None of the values below was calculated or measured; each is a machine-learned estimate of what the named method would yield. Some random noise has been added.

We consider an interface holding oxygen at 0.46 monolayer coverage between V(110) and fluorite-type NiSi2(110) (remark: not checked against measurements), for which the estimated r2SCAN relaxed interfacial work of separation is 1.1 J/m2.
We consider vanadium replacing silicon paired with gallium replacing silicon in zinc-blende silicon carbide, for which the estimated HSE06 binding energy (positive if they attract) (between neutral defects) is 2.2 eV.
For the interface between Cu(001) and Al2O3(11-20) (corundum type) containing boron impurities at 1.4e15 cm⁻² (remark: not checked against measurements), estimated r2SCAN gives the relaxed work of separation (cost per unit area of detaching the film, with the impurity on the more favourable face) as 0.8 J/m2.
In estimated r2SCAN, the minimum segregation energy (interface minus semiconductor interior, at the most favourable site) associated with the nickel interstitial at the plane of contact between ScCu and Si(001) (remark: an idealized interface) is -1.10 eV.
What does estimated r2SCAN give for the energy of segregation (dopant at the optimal interface site minus dopant in the semiconductor) of an extra cobalt atom between lattice sites located at the Si(001)/Hf boundary (remark: an idealized interface)? -2.56 eV.
The minimum segregation energy (interface minus semiconductor interior, at the most favourable site) obtained with estimated r2SCAN for antimony on a host lattice site located at the Si(111)/Yb (fcc) boundary (remark: an idealized interface) is about -0.43 eV.
This section concerns Sb(0001) deposited over sulfur at a dose of 6.6e14 cm^-2 on bixbyite-type Sc2O3(110) (remark: not checked against measurements), whose work of separation in estimated r2SCAN is about 0.40 J/m2.
Here the dopant segregation energy (best interface site relative to the semiconductor interior, negative if the interface is preferred) for carbon on the Si sublattice at the Si(110) face beneath a layer of Na (remark: an idealized interface) is given by estimated r2SCAN as -0.9 eV.
In estimated r2SCAN, the segregation energy (best interface site versus semiconductor bulk, negative values favour pile-up) associated with ruthenium at an interstitial site located at the Si(111)/ScRu boundary (remark: an idealized interface) is -2.8 eV.
